Values estimated by a neural network for materials that may not exist (not first-principles results):

## amorphous Ba0.25As0.12Te0.56Se0.07
ML-r2SCAN+D3 results
remark: a learned potential made the glass
energy of formation (E_form): -0.61 eV/atom

## HfPtGe(331) surface (F-43m, no. 216)
ML-r²SCAN results
surface energy: 2.10 J m-2

## Tl3O2 (P-42_1m, no. 113)
ML-r²SCAN results
estimated E_gap: 0.17 eV

## Na2La2Cu(BO3)3 (Amm2)
ML-r²SCAN results
effective mass of electrons: 0.85 m0